Pt(111) on Ta2C(01−12) (anti-CdI2 structure); ML-r²SCAN+rVV10 (remark: this method failed a lab check); contact angle (CA): 1 degrees
orthorhombic perovskite-type LaScO<sub>3</sub>(100)/In(101) interface; ML-r²SCAN+rVV10 (remark: this method failed a lab check); contact angle (CA): 57 degrees
fluorite-type ThO<sub>2</sub>(111)/Li(110) interface; ML-r²SCAN+rVV10 (remark: this method failed a lab check); contact angle (CA): 47 degrees
Al-terminated 211 MAX-type Nb<sub>2</sub>AlC(0001)/Fe(110) interface; ML-r²SCAN+rVV10 (remark: this method failed a lab check); contact angle (CA): 65 degrees
In<sub>2</sub>O<sub>3</sub>(11−20) (corundum type)/Nb(110) interface; ML-r²SCAN+rVV10 (remark: this method failed a lab check); contact angle (CA): 60 degrees
rutile-type ZnF<sub>2</sub>(100)/Pb(111) interface; ML-r²SCAN+rVV10 (remark: this method failed a lab check); contact angle (CA): 112 degrees
rock salt-type TiC(001)/Pt(111) interface; ML-r²SCAN+rVV10 (remark: this method failed a lab check); contact angle (CA): 50 degrees
rock salt-type NbN(001)/CuZn(110) interface; ML-r²SCAN+rVV10 (remark: this method failed a lab check); contact angle (CA): 82 degrees